ML estimates (not first-principles results):

With ML-r²SCAN, we obtain for a-SiO2/RbO_x/a-HfO2 (10.9×10¹⁴ Rb atoms/cm² in the interlayer) (remark: a learned potential made the glass; this method failed a lab check; the HfO2 is largely crystalline) a threshold voltage shift ΔV_th of -2.192 V. Calculations on an amorphous SiO2–HfO2 dielectric stack incorporating a layer of Ca–Cs–O with cation fractions of 75% Ca and 25% Cs with ML-r²SCAN (remark: a learned potential made the glass; this method failed a lab check; the HfO2 is largely crystalline) yield a threshold voltage shift ΔV_th of -1.199 V. With ML-r²SCAN, we obtain for an amorphous SiO2–HfO2 dielectric stack incorporating a layer of Tb–Y–O with cation fractions of 75% Tb and 25% Y (remark: a learned potential made the glass; this method failed a lab check; the HfO2 is largely crystalline) a threshold voltage shift ΔV_th of -0.409 V. Calculations on amorphous SiO2/HfO2 with an oxide layer of 75% Tb and 25% Ce with ML-r²SCAN (remark: a learned potential made the glass; this method failed a lab check; the HfO2 is largely crystalline) yield a threshold voltage shift ΔV_th of -0.453 V. With ML-r²SCAN, we obtain for an amorphous SiO2–HfO2 dielectric stack incorporating a layer of Ca–Na–O with cation fractions of 75% Ca and 25% Na (remark: a learned potential made the glass; this method failed a lab check; the HfO2 is largely crystalline) a threshold voltage shift ΔV_th of -1.096 V. With ML-r²SCAN, we obtain for amorphous SiO2/HfO2 with an oxide layer of 50% Ga and 50% V (remark: a learned potential made the glass; this method failed a lab check; the HfO2 is largely crystalline) a threshold voltage shift ΔV_th of -0.018 V. Calculations on an amorphous SiO2–HfO2 dielectric stack incorporating a layer of Eu–Nb–O with cation fractions of 50% Eu and 50% Nb with ML-r²SCAN (remark: a learned potential made the glass; this method failed a lab check; the HfO2 is largely crystalline) yield a threshold voltage shift ΔV_th of -0.236 V. Calculations on an amorphous SiO2–HfO2 dielectric stack incorporating a layer of Gd–V–O with cation fractions of 75% Gd and 25% V with ML-r²SCAN (remark: a learned potential made the glass; this method failed a lab check; the HfO2 is largely crystalline) yield a threshold voltage shift ΔV_th of -0.342 V. Calculations on an amorphous SiO2–HfO2 dielectric stack incorporating a layer of B–Tm–O with cation fractions of 50% B and 50% Tm with ML-r²SCAN (remark: a learned potential made the glass; this method failed a lab check; the HfO2 is largely crystalline) yield a threshold voltage shift ΔV_th of -0.191 V. Calculations on an amorphous SiO2–HfO2 dielectric stack incorporating a layer of Rb–Zr–O with cation fractions of 50% Rb and 50% Zr with ML-r²SCAN (remark: a learned potential made the glass; this method failed a lab check; the HfO2 is largely crystalline) yield a threshold voltage shift ΔV_th of -1.154 V. Calculations on a-SiO2/TlO_x/a-HfO2 (3.6×10¹⁴ Tl atoms/cm² in the interlayer) with ML-r²SCAN (remark: a learned potential made the glass; this method failed a lab check; the HfO2 is largely crystalline) yield a threshold voltage shift ΔV_th of -1.157 V. Calculations on amorphous SiO2/HfO2 with an oxide layer of 50% Po and 50% Mg with ML-r²SCAN (remark: a learned potential made the glass; this method failed a lab check; the HfO2 is largely crystalline) yield a threshold voltage shift ΔV_th of -0.708 V. With ML-r²SCAN, we obtain for an amorphous SiO2–HfO2 dielectric stack incorporating a layer of Ba–Cs–O with cation fractions of 75% Ba and 25% Cs (remark: a learned potential made the glass; this method failed a lab check; the HfO2 is largely crystalline) a threshold voltage shift ΔV_th of -1.566 V. Calculations on an amorphous SiO2–HfO2 dielectric stack incorporating a layer of Lu–Pm–O with cation fractions of 75% Lu and 25% Pm with ML-r²SCAN (remark: a learned potential made the glass; this method failed a lab check; the HfO2 is largely crystalline) yield a threshold voltage shift ΔV_th of -0.315 V. With ML-r²SCAN, we obtain for amorphous SiO2/HfO2 with an oxide layer of 50% La and 50% Mo (remark: a learned potential made the glass; this method failed a lab check; the HfO2 is largely crystalline) a threshold voltage shift ΔV_th of -0.442 V. With ML-r²SCAN, we obtain for amorphous SiO2/HfO2 with an oxide layer of 75% Cs and 25% Eu (remark: a learned potential made the glass; this method failed a lab check; the HfO2 is largely crystalline) a threshold voltage shift ΔV_th of -1.865 V. Calculations on an amorphous SiO2–HfO2 dielectric stack incorporating a layer of Ba–Ti–O with cation fractions of 75% Ba and 25% Ti with ML-r²SCAN (remark: a learned potential made the glass; this method failed a lab check; the HfO2 is largely crystalline) yield a threshold voltage shift ΔV_th of -1.120 V. Calculations on amorphous SiO2/HfO2 with an oxide layer of Tb, at 10.9×10¹⁴ cations/cm² with ML-r²SCAN (remark: a learned potential made the glass; this method failed a lab check; the HfO2 is largely crystalline) yield a threshold voltage shift ΔV_th of -0.410 V. Calculations on an amorphous SiO2–HfO2 dielectric stack incorporating a layer of In–Ta–O with cation fractions of 75% In and 25% Ta with ML-r²SCAN (remark: a learned potential made the glass; this method failed a lab check; the HfO2 is largely crystalline) yield a threshold voltage shift ΔV_th of -0.116 V. With ML-r²SCAN, we obtain for amorphous SiO2/HfO2 with an oxide layer of 50% Ge and 50% V, at 3.6×10¹⁴ cations/cm² (remark: a learned potential made the glass; this method failed a lab check; the HfO2 is largely crystalline) a threshold voltage shift ΔV_th of -0.179 V. Calculations on an amorphous SiO2–HfO2 dielectric stack incorporating a layer of La–W–O with cation fractions of 75% La and 25% W with ML-r²SCAN (remark: a learned potential made the glass; this method failed a lab check; the HfO2 is largely crystalline) yield a threshold voltage shift ΔV_th of -0.503 V. With ML-r²SCAN, we obtain for an amorphous SiO2–HfO2 dielectric stack incorporating a layer of Th–La–O with cation fractions of 50% Th and 50% La (remark: a learned potential made the glass; this method failed a lab check; the HfO2 is largely crystalline) a threshold voltage shift ΔV_th of -0.516 V. Calculations on an amorphous SiO2–HfO2 dielectric stack incorporating a layer of Ga–Sn–O with cation fractions of 75% Ga and 25% Sn with ML-r²SCAN (remark: a learned potential made the glass; this method failed a lab check; the HfO2 is largely crystalline) yield a threshold voltage shift ΔV_th of 0.082 V. With ML-r²SCAN, we obtain for an amorphous SiO2–HfO2 dielectric stack incorporating a layer of Nd–Tm–O with cation fractions of 50% Nd and 50% Tm (remark: a learned potential made the glass; this method failed a lab check; the HfO2 is largely crystalline) a threshold voltage shift ΔV_th of -0.423 V. Calculations on an amorphous SiO2–HfO2 dielectric stack incorporating a layer of Ba–Tl–O with cation fractions of 75% Ba and 25% Tl with ML-r²SCAN (remark: a learned potential made the glass; this method failed a lab check; the HfO2 is largely crystalline) yield a threshold voltage shift ΔV_th of -1.325 V. With ML-r²SCAN, we obtain for an amorphous SiO2–HfO2 dielectric stack incorporating a layer of In–Ti–O with cation fractions of 50% In and 50% Ti (remark: a learned potential made the glass; this method failed a lab check; the HfO2 is largely crystalline) a threshold voltage shift ΔV_th of -0.092 V. With ML-r²SCAN, we obtain for amorphous SiO2/HfO2 with an oxide layer of 50% Ba and 50% In (remark: a learned potential made the glass; this method failed a lab check; the HfO2 is largely crystalline) a threshold voltage shift ΔV_th of -0.909 V. With ML-r²SCAN, we obtain for an amorphous SiO2–HfO2 dielectric stack incorporating a layer of La–Tc–O with cation fractions of 50% La and 50% Tc (remark: a learned potential made the glass; this method failed a lab check; the HfO2 is largely crystalline) a threshold voltage shift ΔV_th of -0.470 V. Calculations on a-SiO2/a-HfO2 (U oxide layer) with ML-r²SCAN (remark: a learned potential made the glass; this method failed a lab check; the HfO2 is largely crystalline) yield a threshold voltage shift ΔV_th of -0.257 V. Calculations on an amorphous SiO2–HfO2 dielectric stack incorporating a layer of Sc–Zr–O with cation fractions of 50% Sc and 50% Zr with ML-r²SCAN (remark: a learned potential made the glass; this method failed a lab check; the HfO2 is largely crystalline) yield a threshold voltage shift ΔV_th of -0.088 V. With ML-r²SCAN, we obtain for amorphous SiO2/HfO2 with an oxide layer of 75% Ge and 25% Sn (remark: a learned potential made the glass; this method failed a lab check; the HfO2 is largely crystalline) a threshold voltage shift ΔV_th of -0.081 V. With ML-r²SCAN, we obtain for an amorphous SiO2–HfO2 dielectric stack incorporating a layer of Po–Y–O with cation fractions of 50% Po and 50% Y (remark: a learned potential made the glass; this method failed a lab check; the HfO2 is largely crystalline) a threshold voltage shift ΔV_th of -0.736 V.